Surrogate-model predictions

compound; space group; case; functional; result
zinc-blende gallium monophosphide; F-43m; Cl_P-Ti_Ga pair; estimated HSE; binding energy (positive = bound) for (Cl_P–Ti_Ga)^{0} from Cl_P^{0} + Ti_Ga^{0} 0.87 eV
C; Fd-3m; Al on C's site next to interstitial Co; surrogate HSE; binding energy (positive = bound) for (Al_C–Co_i)^{0} from Al_C^{-} + Co_i^{+} 1.54 eV
zinc-blende indium monophosphide; F-43m; Ge_In-Cl_i pair; ML-estimated HSE; binding energy (positive = bound) for (Ge_In–Cl_i)^{0} from Ge_In^{+} + Cl_i^{-} 0.58 eV
germanium-I; -; Li_i-Li_i pair; ML-estimated HSE; binding energy (positive = bound) for (Li_i–Li_i)^{2+} from Li_i^{+} + Li_i^{+} -0.24 eV
zinc-blende cadmium(II) telluride; -; Br_Te-Cl_i pair; ML-estimated HSE; binding energy (positive = bound) for (Br_Te–Cl_i)^{2+} from Br_Te^{+} + Cl_i^{+} 0 eV
m-zirconium oxide; -; Al_Zr-Te_O pair; surrogate HSE; binding energy (positive = bound) for Fermi level at the host's own trapped hole's level 3.15 eV
monoclinic hafnium dioxide; P21/c; Al_Hf-As_O pair; ML-HSE; binding energy (positive = bound) for (Al_Hf–As_O)^{4+} from Al_Hf^{-} + As_O^{5+} 3.75 eV
hexagonal lanthanum(III) oxide; P-3m1; N_O-Ni_i pair; ML-estimated HSE; binding energy (positive = bound) for (N_O–Ni_i)^{4+} from N_O^{2+} + Ni_i^{2+} -0.1 eV
2H-WS2; P63/mmc; Re on W's site next to Sr on W's site; ML-predicted HSE; binding energy (positive = bound) for (Re_W–Sr_W)^{-} from Re_W^{+} + Sr_W^{2-} 1.07 eV
β-trisilicon tetranitride; P63/m; Se_N-Zn_Si pair; surrogate HSE; binding energy (positive = bound) for neutral defects 5.7 eV
diamond cubic elemental silicon; Fd-3m; O_Si-Te_Si pair; ML-HSE; binding energy (positive = bound) for neutral defects 2.56 eV
sapphire (aluminium oxide); -; Zn_Al-N_i pair; ML-HSE; binding energy (positive = bound) for (Zn_Al–N_i)^{0} from Zn_Al^{-} + N_i^{+} 0.85 eV